Estimates from a network trained on simulations for real and hypothetical materials (not simulated directly).

Calculations on HfMg2 in P6/mmm with ML-r²SCAN yield an elastic anisotropy index Aᵁ of 0.29.